Surrogate-model predictions

| Formula | Functional | Remark | W_sep [J m⁻²] |
|---|---|---|---|
| MoP2(111)/Cu(111) interface | surrogate r2SCAN+rVV10 | - | 2.7 |
| Pm-3m ErMg(100) on P21/m HfSe3(101) | surrogate r2SCAN+rVV10 | this method failed a lab check: work of separation | 3.6 |
| P-6m2 ZrTe(10-10) on I-42m Cu2CdGeTe4(001) | surrogate r2SCAN+rVV10 | this method failed a lab check: work of separation | 0.4 |
| PdSi(101)/RuAl(110) interface | surrogate r2SCAN+rVV10 | - | 3.7 |
| Re(0001) on B-ended MoB2(0001) (rhombohedral MoB2 structure) | surrogate r2SCAN+rVV10 | this method has passed no lab check, and failed one on pairs that react | 4.6 |
| LaSb(100)/Rb2CaH4(001) interface | surrogate r2SCAN+rVV10 | this method failed a lab check: work of separation | 0.5 |
| Cr(100)/SnTe(100) interface | surrogate r2SCAN+rVV10 | this method failed a lab check: work of separation | 1.7 |
| CaTe(100)/CdCl2(0001) interface | surrogate r2SCAN+rVV10 | - | 0.2 |